## amorphous C65B19H16 at 2.452 g/cm³
ML-r2SCAN+rVV10 results
remark: a learned potential made the glass
elastic modulus (E): 339 GPa

## orthorhombic B10O9N4 [Amm2, #38]
ML-DFT-r2SCAN results
B_0: 63 GPa

## rhombohedral Cs4PrDy2BiSeS7 [R3m, #160]
ML-DFT-HSE06 results
remark: 4f levels left out
predicted energy gap: 2.71 eV

## tetragonal Ca2Zr3Cu intermetallic [P4/nmm, #129], (201)-oriented surface
ML-DFT-r2SCAN results
N adsorption energy (r2SCAN): -2.98 eV

## triclinic TlMoH2Cl8 [P-1, #2]
ML-r2SCAN+U+rVV10 results
effective mass of a hole (m*_h): 3.4 m₀

## orthorhombic calcium strontium gallium oxide Ca2SrGaO5 [Ima2, #46], neutral Sr-site vacancy, Sr-rich
ML-r2SCAN+U results
energy of formation: 8.57 eV

## BaSn0.5Ge0.5O3/KTaO3 on SrTiO3(001)
an ML model of a dielectric-dependent hybrid + spin-orbit coupling results
remark: this method failed a lab check
valence band lineup (BaSn0.5Ge0.5O3 measured from KTaO3): 0.23 eV

## cubic Ba4Au intermetallic [Pm-3m, #221], (310)-oriented surface
ML-DFT-r2SCAN results
surface energy γ: 0.35 J/m2

## hexagonal titanium platinum selenide Ti6PtSe2(10-10) surface [P-62m, #189]
ML-BEEF-vdW, on RPBE's structures results
ΔE_ads of O* (DFT, BEEF-vdW): -3.38 eV

## SeF6 [R-3]
ML-DD-r2SCANH results
predicted energy gap: 11.08 eV

## Mg2ZnO3 [P-3m1], Al on Mg's site
ML-DD-RSH-CAM results
remark: further charges may be stable
transition level ε(0/+1) measured from the VBM: 6.75 eV

## molybdenum containing dissolved niobium at 600 kelvin
ML-DFT-r2SCAN results
grain boundary segregation free energy: -0.13 eV